Estimates for ideal, clean interfaces

compound & theory & remark & work of separation [J/m²] \\
\hline
TiAl(101) (P4/mmm)/Dy(10$\bar{1}$1) (P6$_3$/mmc) interface & ML-predicted r²SCAN+rVV10 & - & 2.6 \\
P63mc MoN(10-10) on P4/mmm PdHg(101) & ML-predicted r²SCAN+rVV10 & - & 2.2 \\
Hf$_3$Al$_3$C$_5$(0001) (P6$_3$/mmc)/RbH(110) (Fm$\bar{3}$m) interface & ML-predicted r²SCAN+rVV10 & this method failed a lab check: work of separation & 1 \\
Re(0001) on a KBr(001) (rock salt type) substrate & ML-predicted r²SCAN+rVV10 & this method failed a lab check: a work of adhesion's change between two substrates & 0.5 \\
Co(10$\bar{1}$0) (P6$_3$/mmc)/Zr$_5$Te$_6$(10$\bar{1}$0) (P$\bar{3}$m1) interface & ML-predicted r²SCAN+rVV10 & - & 2.7 \\
YSe(100) (Fm$\bar{3}$m)/ZrH$_2$(101) (I4/mmm) interface & ML-predicted r²SCAN+rVV10 & - & 1 \\
FeP$_2$(101) (Pnnm)/SrMg$_2$Sb$_2$(0001) (P$\bar{3}$m1) interface & ML-predicted r²SCAN+rVV10 & - & 1.2 \\
La$_2$O$_2$S(01$\bar{1}$1) (P$\bar{3}$m1)/Si(110) (Fd$\bar{3}$m) interface & ML-predicted r²SCAN+rVV10 & - & 1.5 \\
TaN(100) (Fm$\bar{3}$m)/Ti$_6$O(10$\bar{1}$0) (P$\bar{3}$1c) interface & ML-predicted r²SCAN+rVV10 & - & 3.4 \\
TbVO$_4$(100) (I4$_1$/amd)/NdCuS$_2$(001) (P2$_1$/c) interface & ML-predicted r²SCAN+rVV10 & - & 0.9 \\
LaCd(111) (Pm$\bar{3}$m)/NbIr(100) (P4/mmm) interface & ML-predicted r²SCAN+rVV10 & - & 3.5 \\
SiGe(110) (F$\bar{4}$3m)/SnSb$_2$Te$_4$(0001) (R$\bar{3}$m) interface & ML-predicted r²SCAN+rVV10 & - & 0.6 \\
TaP(101) (I4$_1$md)/RbTmS$_2$(0001) (R$\bar{3}$m) interface & ML-predicted r²SCAN+rVV10 & this method failed a lab check: work of separation & 0.4 \\
Sm(0001) (P6$_3$/mmc)/SiO$_2$(01$\bar{1}$1) (P3$_2$21) interface & ML-predicted r²SCAN+rVV10 & this method failed a lab check: work of separation & 2.1 \\
P42/mnm RuO2(100) on I-42d AgInTe2(110) & ML-predicted r²SCAN+rVV10 & this method failed a lab check: work of separation & 0.9 \\
W(100) (Im$\bar{3}$m)/ScAlCO(01$\bar{1}$2) (R$\bar{3}$m) interface & ML-predicted r²SCAN+rVV10 & this method failed a lab check: work of separation & 2.6 \\
Mo(100) (Im$\bar{3}$m)/Zr$_9$S$_2$(001) (I4$_1$/amd) interface & ML-predicted r²SCAN+rVV10 & - & 5 \\
P63/mmc Nb4AlC3(0001) on I222 Ag2BaSnS4(010) & ML-predicted r²SCAN+rVV10 & this method failed a lab check: work of separation & 2.6 \\
P63/mcm Y5Si3(0001) on R-3m Bi2Te2S(0001) & ML-predicted r²SCAN+rVV10 & this method failed a lab check: work of separation & 2.1 \\
Co$_2$Al$_9$(001) (P2$_1$/c)/CdSe(100) (F$\bar{4}$3m) interface & ML-predicted r²SCAN+rVV10 & this method failed a lab check: work of separation & 1.6 \\
P-3m1 Li2CeP2(10-11) on P-3m1 La2O2S(01-11) & ML-predicted r²SCAN+rVV10 & - & 1.3 \\
YSi(010) (Cmcm)/LiI(111) (Fm$\bar{3}$m) interface & ML-predicted r²SCAN+rVV10 & this method failed a lab check: work of separation & 0.8 \\
In(110) (I4/mmm)/Nb$_2$Se(001) (C2/m) interface & ML-predicted r²SCAN+rVV10 & - & 0.9 \\
KPrO$_2$(10$\bar{1}$4) (R$\bar{3}$m)/HfSe$_3$(001) (P2$_1$/m) interface & ML-predicted r²SCAN+rVV10 & - & 0.7 \\